Estimates from a network trained on simulations

We ran ML-DFT-r2SCAN on SnAu(SO<sub>4</sub>)<sub>2</sub> (C2/m) and found that its estimated band-gap deformation potential dE_g/d ln V is 0.1 eV.